Machine-learning estimates, not calculations

{"formula": "P6₃/mmc Ru(0001)/Cmmm BiTi₈O₇(010)", "xc": "ML-predicted r2SCAN+rVV10", "work per unit area to separate the interface into two free surfaces [J/m²]": 3.12}
{"formula": "Pm-3m YMg(110)/R-3c Al₂O₃(01-12)", "xc": "ML-predicted r2SCAN+rVV10", "remark": "this method failed a lab check: work of separation", "work per unit area to separate the interface into two free surfaces [J/m²]": 1.51}
{"formula": "Fm-3m ThSe(100)/Fm-3m BaO(100)", "xc": "ML-predicted r2SCAN+rVV10", "remark": "this method failed a lab check: work of separation", "work per unit area to separate the interface into two free surfaces [J/m²]": 0.8}
{"formula": "P6₃/mmc Ti(0001)/Cmcm TlI(010)", "xc": "ML-predicted r2SCAN+rVV10", "remark": "this method failed a lab check: work of separation", "work per unit area to separate the interface into two free surfaces [J/m²]": 1.39}
{"formula": "Al(001) on NaTaO₃(120)", "xc": "ML-predicted r2SCAN+rVV10", "remark": "this method failed a lab check: a work of adhesion's change between two substrates", "reversible work per unit area to separate the interface into two free surfaces [J/m²]": 0.67}
{"formula": "Im-3m W(110)/Pnma LaGaO₃(001)", "xc": "ML-predicted r2SCAN+rVV10", "remark": "this method failed a lab check: work of separation", "work per unit area to separate the interface into two free surfaces [J/m²]": 2.39}
{"formula": "Fd-3m CoAl₂O₄(100)/I-42d AgGaS₂(101)", "xc": "ML-predicted r2SCAN+rVV10", "work per unit area to separate the interface into two free surfaces [J/m²]": 1.51}
{"formula": "I-42m Cu2ZnGeSe4(103) on F-43m AlAs(110)", "xc": "ML-predicted r2SCAN+rVV10", "work per unit area to separate the interface into two free surfaces [J/m²]": 0.69}
{"formula": "Pm-3m PdCu3(100) on Pnma CsPbBr3(010)", "xc": "ML-predicted r2SCAN+rVV10", "remark": "this method failed a lab check: work of separation", "work per unit area to separate the interface into two free surfaces [J/m²]": 0.92}
{"formula": "P6₃/mmc Cr₂AlC(10-10)/Pm-3m TiRu(110)", "xc": "ML-predicted r2SCAN+rVV10", "work per unit area to separate the interface into two free surfaces [J/m²]": 2.88}
{"formula": "P4₁2₁2 SiO₂(001)/I4/mmm Sr₄As₂O(001)", "xc": "ML-predicted r2SCAN+rVV10", "work per unit area to separate the interface into two free surfaces [J/m²]": 2.95}
{"formula": "Fd-3m LaMg₂(100)/I-4 ZnAl₂Te₄(100)", "xc": "ML-predicted r2SCAN+rVV10", "remark": "this method failed a lab check: work of separation", "work per unit area to separate the interface into two free surfaces [J/m²]": 1.57}
{"formula": "P6/mmm YbSi₂(10-11)/P6₃/mmc Mg(0001)", "xc": "ML-predicted r2SCAN+rVV10", "work per unit area to separate the interface into two free surfaces [J/m²]": 1.32}
{"formula": "Fd-3m PrMg₂(110)/P6₃/mmc MoTe₂(0001)", "xc": "ML-predicted r2SCAN+rVV10", "remark": "this method failed a lab check: work of separation", "work per unit area to separate the interface into two free surfaces [J/m²]": 1.12}
{"formula": "F-43m GaP(100)/F-43m AlAs(100)", "xc": "ML-predicted r2SCAN+rVV10", "work per unit area to separate the interface into two free surfaces [J/m²]": 2.3}
{"formula": "Pm-3n V₃Ge(100)/Fm-3m ScS(100)", "xc": "ML-predicted r2SCAN+rVV10", "work per unit area to separate the interface into two free surfaces [J/m²]": 1.77}